crystal  space group  method  Young's modulus E [GPa]
monoclinic K$_{2}$BiNi$_{3}$O$_{8}$  P2$_{1}$/c, #14  ML-r2SCAN+U  89
Rb2Ce2ScS6  C2/m  ML-r2SCAN+rVV10  47.4